{"formula": "Ac2O3", "sg": "No. 62", "case": "nitrogen-for-oxygen substitution", "xc": "ML-HSE06", "remark": "further charges may be stable", "E(1+/0) - E_VBM [eV]": 1.57}
{"formula": "Ag3VO4", "sg": "P2", "case": "(001) surface", "xc": "ML-PBEsol", "ionisation energy [eV]": 5.73}
{"formula": "HfRu on ZnTe(110)", "xc": "ML-r2SCAN with HSE06 band edges", "remark": "this method failed a lab check", "Ec − EF at the interface [eV]": 0.88}
{"formula": "NaBa3Rh5SiO12Te", "sg": "No. 3", "xc": "ML-r2SCAN", "predicted energy band gap [eV]": 0.72}
{"formula": "α-In2Se3 monolayer (octahedral In down) on an Al(100) electrode", "xc": "ML-r2SCAN+rVV10 with HSE06 band edges", "remark": "this method failed a lab check", "Ec − EF at the interface [eV]": -0.01}
{"formula": "non-crystalline silicon aluminum oxynitride (Si0.94Al0.06O1.743N0.152)", "xc": "ML-HSE06", "remark": "a learned potential made the glass", "predicted bandgap energy with band tails included [eV]": 5.44}
{"formula": "amorphous B57Hf22Zr12Fe9 oxide", "xc": "ML-r2SCAN+rVV10", "remark": "a learned potential made the glass", "tensile modulus [GPa]": 78}
{"formula": "non-crystalline Ga0.57Se0.43", "xc": "ML-r2SCAN+rVV10", "remark": "a learned potential made the glass", "formation energy per atom [eV per atom]": -0.42}
{"formula": "TaVS5", "sg": "No. 1", "case": "neutral vanadium vacancy, V-rich", "xc": "ML-r2SCAN", "defect formation enthalpy ΔHf [eV]": 4.95}
{"formula": "C", "sg": "No. 194", "case": "single arsenic impurity atom", "xc": "ML-r2SCAN+rVV10", "ΔH_sol (elemental solute reference) [eV]": 6.08}
{"formula": "NbB on AlGaAs2(001)", "xc": "ML-r2SCAN with HSE06 band edges", "remark": "this method failed a lab check", "Ec − EF at the interface [eV]": 0.92}
{"formula": "Al7Ge9BN20", "sg": "No. 174", "xc": "ML-r2SCAN", "remark": "without LO-TO splitting", "ω_max(Γ) [1/cm]": 1041}